The following values are all machine-learning estimates of the named functional's results, rather than calculations or measurements. Some random noise has been added.

The table lists the ML-estimated r2SCAN+rVV10 relaxed work of separation (impurity left on the energetically preferred surface) for Ir(001) bonded to TiO2-terminated BaTiO3(001) with 7.9 atoms of H per square nanometre in between (remark: this method failed a lab check: a work of adhesion's change between two substrates) as about 0.82 J/m^2.
According to ML-estimated r²SCAN, the relaxed work of separation (cost per unit area of detaching the film, with the impurity on the more favourable face) for the Pd(001)-on-MoO2(100) interface carrying an amount of Al equivalent to 0.70 ML (remark: not checked against measurements) equals about 1.7 J/m^2.
The short answer is that the ML-estimated r2SCAN+rVV10 interfacial work of separation for a layer of CuPd(110) on a substrate of VN(001) with 2.7e14 C atoms per square centimetre sandwiched between them (remark: this method has passed no lab check, and failed one on pairs that react) is 2.0 J/m^2.
For TiN(001) in contact with Ta2C(01-12) across an interface containing 4.4e14 atoms/cm² of Cl (remark: not checked against measurements), the interfacial work of separation expected from ML-estimated r²SCAN is 0.02 J/m^2.
ML-estimated r²SCAN relaxed separation work for the interface between Rh(111) and TiSi(110) containing B at 13.5 atoms per nm² (remark: not checked against measurements): 3.29 J/m^2.
At the ML-estimated r²SCAN level, the impurity-modified work of separation for Ir(001)/RuB2(110) with 12.5 O atoms per square nanometre between film and substrate (remark: not checked against measurements) is 0.4 J/m^2.
If ML-estimated r2SCAN+rVV10 is used for Co(0001)/Al-terminated V2AlC(0001) with N impurities at 4.0e14 cm⁻² between film and substrate (remark: this method has passed no lab check, and failed one on pairs that react), the resulting relaxed film-substrate work of separation is about 3.3 J/m^2.
The predicted film-substrate work of separation (including relaxation, with the impurity remaining on the surface where it is more stable) for Pd(111) on WC-terminated W2C(110) with Zr impurities at 1.3e15 cm⁻² between them (remark: not checked against measurements), using ML-estimated r²SCAN, is 4.73 J/m^2.
The ML-estimated r²SCAN result for the interfacial work of separation of an interface holding S at 1 monolayer coverage between Tl(0001) and PtCoO2(11-20) (remark: not checked against measurements) is 0.78 J/m^2.
The work of adhesion (energy per area to part the interface into relaxed surfaces, leaving the impurity where the energy is lower) for Pt(001) deposited over 4.7e14 atoms/cm² of Zr on Pd2Si(11-21) (remark: this method has passed no lab check, and failed one on pairs that react), according to ML-estimated r2SCAN+rVV10, is 3.4 J/m^2.
Result for an interface holding 0.57 ML of S between Cu(111) and B2O3(01-11) (remark: this method failed a lab check: a work of adhesion's change between two substrates), ML-estimated r2SCAN+rVV10 level, relaxed work of adhesion: 0.27 J/m^2.
Using ML-estimated r2SCAN+rVV10, we find that the relaxed separation energy per unit area for Ti(0001) bonded to SnO2(110) with 4.7 atoms/nm² of Si in between (remark: this method failed a lab check: a work of adhesion's change between two substrates) is 4.5 J/m^2.
The ML-estimated r2SCAN+rVV10 relaxed separation energy per unit area for the interface between RuAl(110) and baddeleyite-type HfO2(111) containing 0.38 ML of B (remark: this method failed a lab check: a work of adhesion's change between two substrates) is 1.64 J/m^2.
The ML-estimated r2SCAN+rVV10 data give the relaxed separation work (lower of the values for leaving the impurity on the film or on the substrate) for TiN(001) on PtSi(011) with 10.3 atoms of S per square nanometre trapped beneath the film (remark: this method has passed no lab check, and failed one on pairs that react) as 1.66 J/m^2.
Checked the ML-estimated r²SCAN relaxed adhesion energy (work per area to split the interface, minimized over which surface keeps the impurity) for Rh(111) on Si-terminated La2SiO5(010) with F at an areal density of 12.9 nm^-2 where the two meet (remark: not checked against measurements) and got 0.8 J/m^2.
With ML-estimated r²SCAN, the relaxed separation energy per unit area for an overlayer of Co(0001) on CaF2(111) with 2.6e14 Cl atoms per square centimetre at the buried interface (remark: not checked against measurements) is 0.1 J/m^2.
